Output of a DFT surrogate for known or invented materials (not first-principles results).

Within ML-r2SCAN with HSE06 band edges, the point defect Ag(i) in CsAgTe (space group Pmma) (in the growth that favours it most) (remark: further charges may be stable) is found to have an energy of defect formation with the Fermi level at the gap centre of 1.14 eV.

Ni2TeO3 (space group P-3m1) was studied in ML-r2SCAN+rVV10, where its predicted band gap equals 0.00 eV.

Within ML-r2SCAN+rVV10, MgSn2Se5 (space group P2/c) is found to have an electron effective mass of 0.260 mₑ.

Pm-3m Ca3SnO(100) on a P6_3mc Ru7B3(0001) substrate was studied in ML-r2SCAN+rVV10 (remark: this method failed a lab check), where its interface separation energy equals 2.67 J m⁻².

Within an ML model of a learned potential, a-As27Sb15Se43S15 is found to have a density of 4.30 g/cc.

Within ML-r2SCAN+rVV10, the point defect V(Te) (q = 0) in Cu2ZnSiTe4 (space group I-42m) (Te-rich) is found to have a formation energy of 2.56 eV.

Within ML-r2SCAN+rVV10, Sr4Bi2Te (space group I-42d) is found to have a K_0 of 32.4 GPa.

Within ML-HSE06+SOC, the interface of HgMgTe (Hg content 6.25%) with Hg0.6875Cd0.3125Se0.1875Te0.8125 on CdS0.1875Te0.8125(110) (remark: this method failed a lab check) is found to have a valence band offset E_v(Hg0.0625Mg0.9375Te) − E_v(Hg0.6875Cd0.3125Se0.1875Te0.8125) of -0.87 eV.

a-Zr0.53Hf0.39Si0.08O0.8N0.8 was studied in ML-r2SCAN+rVV10 (remark: a learned potential made the glass), where its formation energy relative to the pure elements equals -2.60 eV/atom.

amorphous Co64Zr24W12 alloy was studied in ML-r2SCAN (remark: a learned potential made the glass), where its density equals 9.67 g/cc.

Zn4SSe3 (space group Pmm2) was studied in ML-r2SCAN, where its r2SCAN high-frequency relative permittivity equals 6.18.

MgRh2Bi (space group Fm-3m) was studied in ML-r2SCAN, where its free-carrier plasma frequency equals 4.69 eV.

The point defect N(O) in RuP3O9 (space group P-1) was studied in ML-HSE06 (remark: further charges may be stable), where its E(0/−1) - E_VBM equals 1.50 eV.

Within ML-r2SCAN, Pr3ZrSb5 (space group P6_3/mcm) is found to have an E_form of -1.13 eV/atom.

Ca2BaSb2 (space group Cmc2_1) was studied in ML-HSE06, where its high-frequency dielectric constant equals 7.71.

Within ML-r2SCAN, GeMoO5 (space group C2/c) is found to have a predicted band gap of 2.09 eV.